Surrogate-model predictions

{"formula": "Al4CO4(010) on top of LuPO4(110)", "xc": "ML-estimated r2SCAN+rVV10", "work of separation [J/m²]": 1.3}
{"formula": "YB2(10-11) on top of PbTe(100)", "xc": "ML-estimated r2SCAN+rVV10", "remark": "this method failed a lab check: work of separation", "work of separation [J/m²]": 1.4}
{"formula": "SiO2(101) [I-42d] on top of SrCaGe(100)", "xc": "ML-estimated r2SCAN+rVV10", "work of separation [J/m²]": 2.2}
{"formula": "Fd-3m HfMo2(111) on F-43m BAs(110)", "xc": "ML-estimated r2SCAN+rVV10", "remark": "this method failed a lab check: work of separation", "work of separation [J/m²]": 3.6}
{"formula": "Pm-3m ZrRu(110) on R-3m KNdTe2(0001)", "xc": "ML-estimated r2SCAN+rVV10", "remark": "this method failed a lab check: work of separation", "work of separation [J/m²]": 0.4}
{"formula": "CuSe2(010) on top of SnSe2(0001)", "xc": "ML-estimated r2SCAN+rVV10", "remark": "this method failed a lab check: work of separation", "work of separation [J/m²]": 0.2}
{"formula": "Fd-3m YNi2(100) on Fm-3m LiBr(100)", "xc": "ML-estimated r2SCAN+rVV10", "remark": "this method failed a lab check: work of separation", "work of separation [J/m²]": 0.5}
{"formula": "Ba2PdF6(100) on top of ZnRh2O4(100)", "xc": "ML-estimated r2SCAN+rVV10", "work of separation [J/m²]": 1.7}
{"formula": "R-3m PtCoO2(11-20) on Fm-3m Pd(100)", "xc": "ML-estimated r2SCAN+rVV10", "work of separation [J/m²]": 2.6}
{"formula": "Sn(100) on top of CuAl2(211)", "xc": "ML-estimated r2SCAN+rVV10", "work of separation [J/m²]": 1.4}
{"formula": "Mo(110) on top of VN(001)", "xc": "ML-estimated r2SCAN+rVV10", "remark": "this method has passed no lab check, and failed one on pairs that react", "work of separation [J/m²]": 2.9}
{"formula": "Fm-3m Au(111) on Fd-3m PrMg2(111)", "xc": "ML-estimated r2SCAN+rVV10", "work of separation [J/m²]": 2.8}